Surrogate-model predictions

Crystal & Case & Method & Result \\
\hline
rock-salt MgO & Be_i-H_i complex & ML-estimated HSE06 & pair binding energy for a Fermi level at the conduction band's bottom 0.62 eV \\
low quartz (SiO2) & extra O atom between lattice sites paired with the Fe interstitial at nearest-neighbour distance & ML-HSE06 & binding energy (positive if they attract) (Fermi level at mid-gap) 2.87 eV \\